Machine-learning estimates, not calculations

* face-centered cubic Pt(100)/tetragonal YSi₂(103) interface: ML-r²SCAN+rVV10 work of interfacial separation 4.97 J m-2
* CaF2-type NiSi₂(111)/β-Co(111) interface: ML-r²SCAN+rVV10 work of interfacial separation 3.48 J m-2
* Fd-3m C(110) on R-3m B(11-20): ML-r²SCAN+rVV10 work of interfacial separation 3.9 J m-2
* cubic YB₆(110)/cubic RuSi(110) interface: ML-r²SCAN+rVV10 (remark: this method failed a lab check: work of separation) work of interfacial separation 2.96 J m-2
* D0a Cu₃Al(001)/orthorhombic Ca₃VN₃(100) interface: ML-r²SCAN+rVV10 (remark: this method failed a lab check: work of separation) work of interfacial separation 1.16 J m-2
* P4/mbm YB4(100) on Cmcm YGe(001): ML-r²SCAN+rVV10 work of interfacial separation 2.01 J m-2
* wurtz-stannite Cu₂MgSiSe₄(010)/tetragonal BaO₂(110) interface: ML-r²SCAN+rVV10 work of interfacial separation 0.36 J m-2
* MgCu2-type ZrW₂(110)/trigonal SiO₂(101̄0) interface: ML-r²SCAN+rVV10 (remark: this method failed a lab check: work of separation) work of interfacial separation 3.25 J m-2
* Fd-3m YIr2(110) on R-3 MgTiO3(01-12): ML-r²SCAN+rVV10 (remark: this method failed a lab check: work of separation) work of interfacial separation 1.78 J m-2
* rock-salt NbN(100)/orthorhombic BaAg₂(011) interface: ML-r²SCAN+rVV10 work of interfacial separation 1.07 J m-2
* hexagonal Hf(101̄1)/orthorhombic CaTi₂O₄(001) interface: ML-r²SCAN+rVV10 work of interfacial separation 2.83 J m-2
* cubic YMg(110)/cubic NiAl(110) interface: ML-r²SCAN+rVV10 work of interfacial separation 2.51 J m-2
* Im-3m Cs(110) on Pm-3m TmTl(110): ML-r²SCAN+rVV10 work of interfacial separation 0.65 J m-2
* Pm-3m SrHg(100) on C2/m Al2O3(100): ML-r²SCAN+rVV10 (remark: this method failed a lab check: work of separation) work of interfacial separation 0.64 J m-2
* cubic LaRu₂(111)/hexagonal Ti(0001) interface: ML-r²SCAN+rVV10 work of interfacial separation 3.4 J m-2
* Fm-3m Pb(100) on Fm-3m NaI(100): ML-r²SCAN+rVV10 (remark: this method failed a lab check: work of separation) work of interfacial separation 0.26 J m-2
* Pnma Pt3Ge2(001) on Pmn21 Cu3PSe4(010): ML-r²SCAN+rVV10 (remark: this method failed a lab check: work of separation) work of interfacial separation 0.81 J m-2
* cubic ZrN(100)/cubic TiIr₃(110) interface: ML-r²SCAN+rVV10 work of interfacial separation 3.42 J m-2
* γ-Ni(111)/tetragonal CuInSe₂(103) interface: ML-r²SCAN+rVV10 (remark: this method failed a lab check: work of separation) work of interfacial separation 2.1 J m-2
* P4/mmm MnPt(101) on Pbam Ru5Si3(010): ML-r²SCAN+rVV10 work of interfacial separation 3.59 J m-2
* orthorhombic InS(100)/cubic InP(100) interface: ML-r²SCAN+rVV10 work of interfacial separation 0.78 J m-2
* cubic Ir(110)/cubic ErSb(100) interface: ML-r²SCAN+rVV10 work of interfacial separation 3.2 J m-2
* P63/mmc MnAs(10-10) on Fd-3m C(111): ML-r²SCAN+rVV10 (remark: this method failed a lab check: work of separation) work of interfacial separation 2.96 J m-2
* rhombohedral Bi(011̄2)/rhombohedral Ga₂O₃(101̄1) interface: ML-r²SCAN+rVV10 (remark: this method failed a lab check: work of separation) work of interfacial separation 0.65 J m-2